In place of calculations or measurements, all entries below give a machine-learned model's estimate of what the named method would yield. Some random noise has been added.

For reference, the ML-estimated r²SCAN+rVV10 relaxed adhesion energy (work per area to split the interface, minimized over which surface keeps the impurity) for the interface between Sn (100) and ZrSiO4 (100) containing Cl at a coverage of 1.12 ML (remark: this method failed a lab check: a work of adhesion's change between two substrates) is 0.48 J/m^2.
For reference, the ML-estimated HSE trapping energy (energy released when the neutral cluster binds one more neutral interstitial) for interstitial Ru trapped by the N3V cluster in diamond cubic elemental silicon is 2.1 eV.
Density functional theory with ML-estimated r²SCAN puts the best-site segregation energy (interface minus semiconductor interior) for a substitutional As atom located at the Ge (100)/a-Lu0.8Nb0.2O1.7 boundary (remark: an idealized interface; a learned potential made the glass) at -0.6 eV.
Evaluating the segregation energy (negative when the best interface site is more stable than a site inside the semiconductor) for the Li_i defect at an interface site in the Ba (bcc)/Si (100) stack (remark: an idealized interface) with ML-estimated r²SCAN gives 0.1 eV.
Going by ML-estimated HSE, the neutral-interstitial binding energy for one Ta atom in an interstitial position held at the vacancy-centred Sb4V cluster in diamond-cubic germanium should be about 1.4 eV.
The predicted pair binding energy (neutral pair from neutral constituents, energy cost of separating the pair) for Se on Ge's site next to Zn on Ge's site in diamond-cubic Ge (Fd-3m), using ML-estimated HSE, is about 1.77 eV.
The ML-estimated HSE number for the E_bind for neutral defects (positive if bound) of a palladium–cobalt defect pair (PdGe–CoSi) in zinc-blende Si0.5Ge0.5 (an ordered alloy) is 0.2 eV.
Result for an interface holding 4.9 S atoms per square nanometre between Co (0001) and AlN (10-10) (remark: this method failed its lab check), ML-estimated r²SCAN+rVV10 level, work of separation (relaxed, with the impurity staying on whichever surface gives the lower energy): 0.9 J/m^2.
Our ML-estimated HSE estimate of the binding energy (positive = bound) for neutral defects for interstitial Au next to interstitial H in cubic Y2O3 (Ia-3) is 3.1 eV.
The ML-estimated HSE functional places the interstitial binding energy (relative to the existing neutral cluster and a distant neutral interstitial, positive if bound) for α-germanium containing Ag at an interstitial site attached to the N2V complex at 3.3 eV.
